SrHf₀.₅Sn₀.₅O₃/YGa₀.₂₅Lu₀.₇₅O₃, coherently strained to (001)-oriented BaHf₀.₂₅Ge₀.₇₅O₃; an ML model of a dielectric-dependent hybrid + spin-orbit coupling (remark: this method failed a lab check); barrier height for holes going from SrHf₀.₅Sn₀.₅O₃ to YGa₀.₂₅Lu₀.₇₅O₃: -1.1 eV
LaAlO3/BaTiO3 on Sr0.5Pb0.5HfO3(001); an ML model of a dielectric-dependent hybrid + spin-orbit coupling (remark: this method failed a lab check); barrier height for holes going from LaAlO₃ to BaTiO₃: -0.2 eV
β-AlGaO3/β-AlIn0.25Ga0.75O3 on β-Ga2O3(010); an ML model of a dielectric-dependent hybrid + spin-orbit coupling (remark: this method failed a lab check); barrier height for holes going from β-AlGaO₃ to β-AlIn₀.₂₅Ga₀.₇₅O₃: 0.1 eV
Ba₀.₅Sr₀.₅ZrO₃/SrZr₀.₇₅Hf₀.₂₅O₃, coherently strained to (001)-oriented LaScO₃; an ML model of a dielectric-dependent hybrid + spin-orbit coupling (remark: this method failed a lab check); barrier height for holes going from Ba₀.₅Sr₀.₅ZrO₃ to SrZr₀.₇₅Hf₀.₂₅O₃: 0.0 eV
β-Al₀.₇₅In₀.₅Ga₀.₇₅O₃/β-Al₀.₂₅Ga₁.₇₅O₃, coherently strained to (2̄01)-oriented β-AlIn₀.₂₅Ga₀.₇₅O₃; an ML model of a dielectric-dependent hybrid + spin-orbit coupling (remark: this method failed a lab check); barrier height for holes going from β-Al₀.₇₅In₀.₅Ga₀.₇₅O₃ to β-Al₀.₂₅Ga₁.₇₅O₃: 0.3 eV
Ba₀.₅Pb₀.₅ZrO₃/K₀.₅Ag₀.₅NbO₃, coherently strained to (001)-oriented NdScO₃; an ML model of a dielectric-dependent hybrid + spin-orbit coupling (remark: this method failed a lab check); barrier height for holes going from Ba₀.₅Pb₀.₅ZrO₃ to K₀.₅Ag₀.₅NbO₃: 0.3 eV
β-Al₀.₂₅In₀.₅Ga₁.₂₅O₃/β-AlIn₀.₂₅Ga₀.₇₅O₃, coherently strained to (001)-oriented β-AlIn₀.₂₅Ga₀.₇₅O₃; an ML model of a dielectric-dependent hybrid + spin-orbit coupling (remark: this method failed a lab check); barrier height for holes going from β-Al₀.₂₅In₀.₅Ga₁.₂₅O₃ to β-AlIn₀.₂₅Ga₀.₇₅O₃: 0.3 eV
AgTa₀.₇₅Nb₀.₂₅O₃/KNbO₃, coherently strained to (001)-oriented YGa₀.₂₅Lu₀.₇₅O₃; an ML model of a dielectric-dependent hybrid + spin-orbit coupling (remark: this method failed a lab check); barrier height for holes going from AgTa₀.₇₅Nb₀.₂₅O₃ to KNbO₃: 0.5 eV
β-Al1.25Ga0.75O3/β-Ga2O3 on β-Al1.5Ga0.5O3(001); an ML model of a dielectric-dependent hybrid + spin-orbit coupling (remark: this method failed a lab check); barrier height for holes going from β-Al₁.₂₅Ga₀.₇₅O₃ to β-Ga₂O₃: -0.2 eV
β-Al1.25In0.25Ga0.5O3/β-Al1.25In0.5Ga0.25O3 on β-Al1.5Ga0.5O3(−201); an ML model of a dielectric-dependent hybrid + spin-orbit coupling (remark: this method failed a lab check); barrier height for holes going from β-Al₁.₂₅In₀.₂₅Ga₀.₅O₃ to β-Al₁.₂₅In₀.₅Ga₀.₂₅O₃: -0.3 eV
BaTiO₃/LaScO₃, coherently strained to (001)-oriented Ba₀.₅Ca₀.₅ZrO₃; an ML model of a dielectric-dependent hybrid + spin-orbit coupling (remark: this method failed a lab check); barrier height for holes going from BaTiO₃ to LaScO₃: 0.4 eV
SrZr₀.₂₅Ge₀.₇₅O₃/PbTiO₃, coherently strained to (001)-oriented PbTiO₃; an ML model of a dielectric-dependent hybrid + spin-orbit coupling (remark: this method failed a lab check); barrier height for holes going from SrZr₀.₂₅Ge₀.₇₅O₃ to PbTiO₃: -1.2 eV
β-Al₀.₇₅Ga₁.₂₅O₃/β-Al₁.₂₅In₀.₅Ga₀.₂₅O₃, coherently strained to (2̄01)-oriented β-In₀.₅Ga₁.₅O₃; an ML model of a dielectric-dependent hybrid + spin-orbit coupling (remark: this method failed a lab check); barrier height for holes going from β-Al₀.₇₅Ga₁.₂₅O₃ to β-Al₁.₂₅In₀.₅Ga₀.₂₅O₃: 0.0 eV
KNbO₃/Ba₀.₅Sr₀.₅Hf₀.₂₅Ti₀.₇₅O₃, coherently strained to (001)-oriented SrSnO₃; an ML model of a dielectric-dependent hybrid + spin-orbit coupling (remark: this method failed a lab check); barrier height for holes going from KNbO₃ to Ba₀.₅Sr₀.₅Hf₀.₂₅Ti₀.₇₅O₃: 0.1 eV
La₀.₅Bi₀.₅AlO₃/Ba₀.₅Sr₀.₅TiO₃, coherently strained to (001)-oriented Ba₀.₅Pb₀.₅SnO₃; an ML model of a dielectric-dependent hybrid + spin-orbit coupling (remark: this method failed a lab check); barrier height for holes going from La₀.₅Bi₀.₅AlO₃ to Ba₀.₅Sr₀.₅TiO₃: -0.1 eV
LaGaO₃/LaScO₃, coherently strained to (001)-oriented LaScO₃; an ML model of a dielectric-dependent hybrid + spin-orbit coupling (remark: this method failed a lab check); barrier height for holes going from LaGaO₃ to LaScO₃: 0.1 eV
BaTiO₃/Ca₀.₅Pb₀.₅Sn₀.₅Ti₀.₅O₃, coherently strained to (001)-oriented Ca₀.₅Pb₀.₅Zr₀.₅Hf₀.₅O₃; an ML model of a dielectric-dependent hybrid + spin-orbit coupling (remark: this method failed a lab check); barrier height for holes going from BaTiO₃ to Ca₀.₅Pb₀.₅Sn₀.₅Ti₀.₅O₃: -0.6 eV
CaSn₀.₂₅Ti₀.₇₅O₃/KNbO₃, coherently strained to (001)-oriented CaSn₀.₂₅Ti₀.₇₅O₃; an ML model of a dielectric-dependent hybrid + spin-orbit coupling (remark: this method failed a lab check); barrier height for holes going from CaSn₀.₂₅Ti₀.₇₅O₃ to KNbO₃: -0.2 eV
PbTiO3/K0.5Ag0.5NbO3 on BaTi0.25Ge0.75O3(001); an ML model of a dielectric-dependent hybrid + spin-orbit coupling (remark: this method failed a lab check); barrier height for holes going from PbTiO₃ to K₀.₅Ag₀.₅NbO₃: 0.7 eV
SrGeO₃/NaSbO₃, coherently strained to (001)-oriented AgTaO₃; an ML model of a dielectric-dependent hybrid + spin-orbit coupling (remark: this method failed a lab check); barrier height for holes going from SrGeO₃ to NaSbO₃: 0.9 eV
SrHfO₃/K₀.₅Ag₀.₅Nb₀.₂₅Sb₀.₇₅O₃, coherently strained to (001)-oriented CaZrO₃; an ML model of a dielectric-dependent hybrid + spin-orbit coupling (remark: this method failed a lab check); barrier height for holes going from SrHfO₃ to K₀.₅Ag₀.₅Nb₀.₂₅Sb₀.₇₅O₃: -0.5 eV
β-Al₀.₅In₀.₅GaO₃/β-Al₀.₅In₀.₂₅Ga₁.₂₅O₃, coherently strained to (010)-oriented β-Al₀.₂₅Ga₁.₇₅O₃; an ML model of a dielectric-dependent hybrid + spin-orbit coupling (remark: this method failed a lab check); barrier height for holes going from β-Al₀.₅In₀.₅GaO₃ to β-Al₀.₅In₀.₂₅Ga₁.₂₅O₃: 0.1 eV
BaHf₀.₇₅Ti₀.₂₅O₃/PbTiO₃, coherently strained to (001)-oriented LaSc₀.₂₅In₀.₇₅O₃; an ML model of a dielectric-dependent hybrid + spin-orbit coupling (remark: this method failed a lab check); barrier height for holes going from BaHf₀.₇₅Ti₀.₂₅O₃ to PbTiO₃: -1.2 eV
SrZrO₃/SrSnO₃, coherently strained to (001)-oriented BaZr₀.₇₅Ti₀.₂₅O₃; an ML model of a dielectric-dependent hybrid + spin-orbit coupling (remark: this method failed a lab check); barrier height for holes going from SrZrO₃ to SrSnO₃: 0.1 eV